# Output of a DFT surrogate for known or invented materials

melt-quenched amorphous Co-Si-Nb (19 at.% Si and 13 at.% Nb, balance Co) | ML-r²SCAN (remark: a learned potential made the glass; the modulus is about 15% above a fully relaxed glass's) | modulus of elasticity in tension: 176 GPa
melt-quenched amorphous Ti-Cr (35 at.% Cr, balance Ti, 2.255 g/cc) | ML-r2SCAN+rVV10 (remark: a learned potential made the glass) | modulus of elasticity in tension: 99 GPa
melt-quenched amorphous Fe-Co-W-Zr (24 at.% Co, 7 at.% W and 7 at.% Zr, balance Fe) | ML-r²SCAN (remark: a learned potential made the glass; the modulus is about 15% above a fully relaxed glass's) | modulus of elasticity in tension: 149 GPa
glassy bismuth barium hafnium oxide (Ba/(Bi+Ba+Hf) = 0.31, Hf/(Bi+Ba+Hf) = 0.19) | ML-r2SCAN+rVV10 (remark: a learned potential made the glass) | modulus of elasticity in tension: 42.8 GPa
glassy silicon aluminum lanthanum oxide (Al/(Si+Al+La) = 0.41, La/(Si+Al+La) = 0.16) | ML-r2SCAN+rVV10 (remark: a learned potential made the glass) | modulus of elasticity in tension: 87 GPa
glassy indium aluminum magnesium oxide (Al/(In+Al+Mg) = 0.33, Mg/(In+Al+Mg) = 0.16) | ML-r2SCAN+rVV10 (remark: a learned potential made the glass) | modulus of elasticity in tension: 119 GPa
glassy Al-B-H (19 at.% B and 10 at.% H, balance Al, 2.285 g/cc) | ML-r2SCAN+rVV10 (remark: a learned potential made the glass) | modulus of elasticity in tension: 116 GPa
glassy aluminum niobium oxide (Al0.93Nb0.07O1.57) | ML-r2SCAN+rVV10 (remark: a learned potential made the glass) | modulus of elasticity in tension: 159 GPa
glassy hafnium zinc oxide (Hf0.85Zn0.15O1.85) | ML-r2SCAN+rVV10 (remark: a learned potential made the glass) | modulus of elasticity in tension: 144 GPa
glassy S-In-Ge (29 at.% In and 11 at.% Ge, balance S) | ML-r2SCAN+rVV10 (remark: a learned potential made the glass) | modulus of elasticity in tension: 36.1 GPa
amorphous W40Hf34Ge18As8 oxide | ML-r2SCAN+rVV10 (remark: a learned potential made the glass) | modulus of elasticity in tension: 54 GPa
amorphous Zr74B18Ta8 | ML-r²SCAN (remark: a learned potential made the glass; the modulus is about 15% above a fully relaxed glass's) | modulus of elasticity in tension: 86 GPa
amorphous In48Ga39Mg13 oxide | ML-r2SCAN+rVV10 (remark: a learned potential made the glass) | modulus of elasticity in tension: 113 GPa
glassy zirconium silicon yttrium oxide (Si/(Zr+Si+Y) = 0.31, Y/(Zr+Si+Y) = 0.24) | ML-r2SCAN+rVV10 (remark: a learned potential made the glass) | modulus of elasticity in tension: 109 GPa
glassy yttrium aluminum hafnium oxide (Al/(Y+Al+Hf) = 0.21, Hf/(Y+Al+Hf) = 0.14) | ML-r2SCAN+rVV10 (remark: a learned potential made the glass) | modulus of elasticity in tension: 121 GPa
glassy indium gallium zinc tin oxide (Ga/(In+Ga+Zn+Sn) = 0.19, Zn/(In+Ga+Zn+Sn) = 0.13, Sn/(In+Ga+Zn+Sn) = 0.07) | ML-r2SCAN+rVV10 (remark: a learned potential made the glass) | modulus of elasticity in tension: 110 GPa